BaGa3(AsO4)3 [Imma] by ML-HSE06 => RI 1.81
InAuO3 [P6mm] by ML-r2SCAN, of the electrons alone, at long wavelengths => RI 2.37
Ca₃CuSnSe₇ [P6₃, #173] by ML-HSE06 => RI 2.75
RbY(SeO<sub>3</sub>)<sub>2</sub> [Pnma, No. 62] by ML-r2SCAN, of the electrons alone, at long wavelengths => RI 1.72
ZnGa<sub>2</sub>SiN<sub>4</sub> [Pc, No. 7] by ML-r2SCANh, of the electrons alone, at long wavelengths => RI 2.19
Cu<sub>2</sub>MgSiSe<sub>2</sub>S<sub>2</sub> [Pmn2<sub>1</sub>, No. 31] by ML-r2SCAN, of the electrons alone, at long wavelengths => RI 2.57
ordered InSb<sub>0.5</sub>P<sub>0.5</sub> [P-4m2, No. 115] by ML-r2SCAN and r2SCAN+rVV10 => RI 3.57
YAlTe<sub>3</sub> [R3m, No. 160] by ML-r2SCAN, of the electrons alone, at long wavelengths => RI 2.78
CaP<sub>4</sub>O<sub>11</sub> [P2<sub>1</sub>/c, No. 14] by ML-HSE06 => RI 1.515
KInSb<sub>3</sub>P [P2<sub>1</sub>/m, No. 11] by ML-HSE06 => RI 3.23
HfGeO<sub>4</sub> (hafnium germanate) [I4<sub>1</sub>/amd, No. 141] by ML-r2SCAN, of the electrons alone, at long wavelengths => RI 1.98
Cs<sub>3</sub>AsS<sub>3</sub> [P2<sub>1</sub>3, No. 198] by ML-HSE06 => RI 1.85
Sr3LaScCr2O9 [Pna21] by ML-r2SCAN, of the electrons alone, at long wavelengths => RI 2.13
Ba2GeTe4 [P21/m] by ML-r2SCAN and r2SCAN+rVV10 => RI 2.72
ordered Sr<sub>0.375</sub>Ba<sub>0.625</sub>O [R-3m, No. 166] by ML-r2SCAN and r2SCAN+rVV10 => RI 1.94
Cs<sub>2</sub>AgP [Cmcm, No. 63] by ML-HSE06 => RI 2.45
Mn2NbN3 [P-1] by ML-HSE06 => RI 3.11
ordered SrLi<sub>2</sub>Te<sub>1.75</sub>S<sub>0.25</sub> [P-3m1, No. 164] by ML-HSE06 => RI 2.21
Ti(TeO3)2 [P21/c] by ML-HSE06 => RI 2.05
Sr6CaZr(AlO3)6 [R-3] by ML-HSE06 => RI 1.72
AlSO₄Br [R3, #146] by ML-r2SCAN, of the electrons alone, at long wavelengths => RI 1.607
Ge<sub>2</sub>MoF<sub>8</sub> [P-1, No. 2] by ML-r2SCAN+U+rVV10 and HSE06 => RI 1.67
LaNbO<sub>4</sub> (lanthanum niobate) [P2/c, No. 13] by ML-r2SCAN => RI 2.14
SrGa2As2Se [P63mc] by ML-r2SCANh, of the electrons alone, at long wavelengths => RI 2.95